Q: What does ML-r2SCAN with HSE06's shift give for a-Zr₀.₄₉La₀.₃₄Ti₀.₁₇O₁.₈₃ (remark: a learned potential made the glass; this method failed a lab check)?
A: The predicted Tauc band gap is 4.64 eV.

Task: estimate the ML-r2SCAN meta-GGA result for LaSbCu₂O₂Te₂ (P4mm) (remark: without LO-TO splitting).
Answer: ω_max(Γ) 428 cm⁻¹

Q: What does ML-HSE06 hybrid DFT give for an O self-interstitial in K₄PbO₄ (P-1) (remark: further charges may be stable)?
A: The charge-state transition level (0/-) referenced to the VBM is 2.28 eV.

Task: estimate the ML-r2SCAN with HSE06 band edges result for a vacant Be site in BeAl₂SiAs₄ (Pc) (in the growth environment that most promotes this defect) (remark: further charges may be stable).
Answer: formation energy with the Fermi level at midgap 1.34 eV